Predictions of a model fitted to DFT for known or invented materials

Calculations on the (131) facet of AuSc31Se32S16 [No. 12] with ML-BEEF-vdW, on RPBE's structures yield an E_ads(H) from BEEF-vdW of -0.27 eV.
Calculations on GeO2(110) [P42/mnm]/KMgF3(100) [Pm-3m] with ML-r2SCAN+rVV10 (remark: this method failed a lab check) yield an interface separation energy of 0.79 J/m².
Calculations on Fm-3m SrF2(111) on R-3m Bi2Te2Se(0001) with ML-r2SCAN+rVV10 with HSE06 band edges yield a barrier height for holes going from SrF2 to Bi2Te2Se of -4.10 eV.
Calculations on MoRu3 [No. 194] with ML-r2SCAN meta-GGA (remark: without LO-TO splitting) yield an ω_max(Γ) of 241 cm-1.
Calculations on the Ga0.9375Al0.0625As/GaAs interface, coherently strained to (110)-oriented ZnTe with ML-HSE06 + spin-orbit coupling (remark: this method failed a lab check) yield a barrier height for holes going from Al0.0625Ga0.9375As to GaAs of -0.03 eV.
With ML-r2SCAN+rVV10 with HSE06 band edges, we obtain for P42/nmc HfO2(100) on Fddd RuGa2(001) a barrier height for holes going from HfO2 to RuGa2 of -4.00 eV.
Calculations on amorphous Fe63Ti37 oxide with ML-r2SCAN+rVV10 (remark: a learned potential made the glass) yield a Young modulus of 109 GPa.
Calculations on H17C14N5O8 [No. 53] with ML-r2SCAN+rVV10 yield an electron effective mass of 8.3 mₑ.
With ML-r2SCAN meta-GGA, we obtain for Sc3ThO5N [No. 11] a ΔHf of -3.53 eV per atom.
Calculations on LaRu [No. 63] with ML-r2SCAN meta-GGA yield an estimated energy gap of 0.00 eV.
With ML-r2SCAN meta-GGA, we obtain for the (0001) facet of AlHf3 [No. 194] an E_vac − EF of 4.33 eV.
Calculations on KLi2HgP16 [No. 2] (at 300 K) with ML-r2SCAN meta-GGA yield an isotopically pure lattice thermal conductivity of 0.58 W/mK.
Calculations on MgPbSi2O6 [No. 63] with an ML model of an optimally tuned hybrid with spin-orbit coupling yield an estimated energy gap of 6.19 eV.
With ML-r2SCAN+rVV10, we obtain for La2O2Te(101) [I4/mmm]/LuNbO4(010) [C2/c] (remark: this method failed a lab check) an interface separation energy of 0.60 J/m².
With ML-r2SCAN with HSE06 band edges, we obtain for a native Sc interstitial (Sc_i) in ScAl3F12 [No. 167] (in the growth that favours it most) (remark: further charges may be stable) a defect formation enthalpy with the Fermi energy at midgap of -1.39 eV.
Calculations on the GaSb/Al0.4375Ga0.5625As interface, coherently strained to (001)-oriented GaSb with ML-HSE06 + spin-orbit coupling (remark: this method failed a lab check) yield a barrier height for holes going from GaSb to Ga0.5625Al0.4375As of 0.48 eV.
With ML-r2SCAN meta-GGA, we obtain for the (001) facet of Ti2NbSi [No. 123] an E_vac − EF of 4.50 eV.
With ML-r2SCAN+rVV10 with HSE06 band edges, we obtain for Cu2ZnGeTe4(001) [I-4] with a Sr(0001) [P63/mmc] overlayer (remark: this method failed a lab check) a Schottky barrier to the conduction band of -0.05 eV.
Calculations on V_Ba migration in Ba2CuO3 [No. 71] (ion charge: 2, path: the easiest) with ML-r2SCAN on a learned potential's paths yield a migration energy ΔEm of 1.47 eV.
Calculations on the (100) facet of LiZnN [No. 131] with ML-r2SCAN meta-GGA yield a surface formation energy of 1.03 J/m².
With ML-r2SCAN meta-GGA, we obtain for PbCdZnF6 [No. 163] a bulk modulus B of 71 GPa.
Calculations on an Ag-on-Sr antisite defect (AgSr) in SrYAgTe3 [No. 11] (in the growth that favours it most) with ML-r2SCAN+rVV10 with HSE06 band edges (remark: further charges may be stable) yield a defect formation enthalpy with the Fermi energy at midgap of 0.70 eV.
With ML-r2SCAN+rVV10, we obtain for MnSb2O6 [No. 5] an electron effective mass of 0.34 mₑ.
Calculations on a-Al0.55Ba0.33Bi0.12O1.335 with ML-r2SCAN meta-GGA (remark: a learned potential made the glass) yield a low-frequency dielectric constant of 11.8.
With ML-r2SCAN meta-GGA, we obtain for the (11-2) facet of Ga2SiO5 [No. 14] an E_vac − E_VBM of 7.89 eV.
With ML-HSE06 + spin-orbit coupling, we obtain for the AlN/In0.0625Al0.5Ga0.4375N interface, coherently strained to (10−10)-oriented Cd0.1875Zn0.8125O (remark: this method failed a lab check) a barrier height for electrons going from AlN to In0.0625Al0.5Ga0.4375N of -0.82 eV.
Calculations on Mg4BeAg11Pt10Rh2 [No. 38] with ML-r2SCAN meta-GGA yield a plasma frequency of 4.51 eV.
Calculations on As on Al's site in Al2AsP [Pmc21] with ML-r2SCAN+rVV10 with HSE06 band edges (remark: further charges may be stable) yield a (+/0) donor level above the valence band of 1.16 eV.
With ML-r2SCAN meta-GGA, we obtain for Cs2K3PuO6 [No. 12] a bulk modulus B of 43.1 GPa.
Calculations on CoNi6Cu [P4/mmm] with ML-r2SCAN meta-GGA yield a bulk modulus B of 212 GPa.
Calculations on BeO(10-10) [P63mc] with a Pd2Ge(11-21) [P-62m] overlayer with ML-r2SCAN+rVV10 with HSE06 band edges (remark: this method failed a lab check) yield a Schottky barrier to the conduction band of 5.35 eV.
Calculations on a neutral O vacancy in C2H12N2O7P2 [P-1] (O-rich) with ML-r2SCAN+rVV10 yield a ΔEf of 3.52 eV.